| crystal | space group | case | functional | remark | result |
|---|---|---|---|---|---|
| amorphous Hf-La-Nb-O (cation ratio Hf:La:Nb = 80:12:8) | - | - | ML-r2SCAN+rVV10 | a learned potential made the glass | Young's modulus of elasticity 133 GPa |
| monoclinic BaSrO2 | P2_1/c, #14 | (001) surface | ML-r2SCAN | - | E_vac − E_VBM 3.1 eV |
| β-Ga2O3/β-Al0.25Ga1.75O3 heterojunction, pseudomorphic on β-Al1.5In0.25Ga0.25O3(001) | - | - | an ML model of a dielectric-dependent hybrid + spin-orbit coupling | this method failed a lab check | Ec(β-Al0.25Ga1.75O3) - Ec(β-Ga2O3) 0.2 eV |
| amorphous gallium zirconium tungsten oxide (Ga0.49Zr0.29W0.22O1.975) | - | - | ML-r2SCAN | a learned potential made the glass | DC dielectric constant 13 |
| hexagonal Ir2(SeO3)3 | P6_3, #173 | at 300 kelvin | ML-r2SCAN | - | isotopically pure lattice thermal conductivity 5 W/mK |
| Pm-3m Sc3InN(100) on P-3m1 CaMg2As2(0001) | - | - | ML-r2SCAN+rVV10 with HSE06 band edges | this method failed a lab check | n-type SBH 0.4 eV |
| trigonal InGaSnF6 | P3m1, #156 | - | ML-r2SCAN+rVV10 | - | electron effective mass m* 0.8 m_0 |
| orthorhombic Ba2Ga6O11 | Pnnm, #58 | nitrogen replacing oxygen (NO) | ML-HSE06 | further charges may be stable | ε(0/1-) − Ev 1.9 eV |
| rhombohedral Sc3B4S | R-3m, #166 | - | ML-r2SCAN | - | predicted band gap 0.0 eV |
| amorphous Al-Ta-Zr-O (cation ratio Al:Ta:Zr = 77:16:7) | - | - | ML-r2SCAN with HSE06's shift | a learned potential made the glass; this method failed a lab check | predicted Tauc-plot optical bandgap 5.1 eV |
| amorphous Si38Li36Zr19Ti7 oxide | - | - | ML-r2SCAN | a learned potential made the glass | DC dielectric constant 9 |
| Ba2SiSe4 | P21/m | Mg on Si's site | ML-r2SCAN+rVV10 with HSE06 band edges | further charges may be stable | ε(1+/0) − Ev 0.5 eV |
| monoclinic Ni3Ir | P2/m, #10 | - | ML-r2SCAN | - | predicted band gap 0.0 eV |
| orthorhombic ZnBeS2 | Pca2_1, #29 | - | ML-HSE06, on the structure from r2SCAN+rVV10 | - | electronic contribution to the relative permittivity at the HSE06 level 5.1 |
| K0.5Ag0.5NbO3/YAlO3 on KTaO3(001) | - | - | an ML model of a dielectric-dependent hybrid + spin-orbit coupling | this method failed a lab check | Ec(YAlO3) - Ec(K0.5Ag0.5NbO3) 3.4 eV |
| tetragonal Ca2CeIrO6 | P4/mmm, #123 | - | ML-r2SCAN | - | ωp 2.0 eV |
| tetragonal LaPt8 | I4/mmm, #139 | (001) surface | ML-r2SCAN | - | vacuum work function 4.9 eV |
| β-Al1.25In0.25Ga0.5O3/β-Al0.5In0.25Ga1.25O3 heterojunction, pseudomorphic on β-In0.25Ga1.75O3(010) | - | - | an ML model of a dielectric-dependent hybrid + spin-orbit coupling | this method failed a lab check | Ev(β-Al1.25In0.25Ga0.5O3) - Ev(β-Al0.5In0.25Ga1.25O3) -0.2 eV |
| tetragonal NaIn4 | I4/mmm, #139 | - | ML-optB86b-vdW | - | E_f -0.1 eV atom⁻¹ |
| Cd in the Pd matrix (T = 500 K) | - | - | ML-r2SCAN | - | Gibbs free energy of grain boundary segregation -0.2 eV |
| amorphous zirconium lanthanum hafnium oxide (Zr0.51La0.28Hf0.21O1.86) | - | - | ML-r2SCAN+rVV10 | a learned potential made the glass | density 6.5 g/cm3 |
| monoclinic SrYTbTe4 | P2/m, #10 | - | ML-r2SCAN, quasi-harmonic to first order | - | r²SCAN orientation-averaged coefficient of linear thermal expansion at 300 K 12 10⁻⁶/K |
| MgF2(101) with a Cu3Au(111) overlayer | - | - | ML-r2SCAN+rVV10 | this method failed a lab check | separation work 0.5 J/m² |
| trigonal SrBa6Zn3 | P3m1, #156 | - | ML-r2SCAN+rVV10 | - | E_f -0.1 eV atom⁻¹ |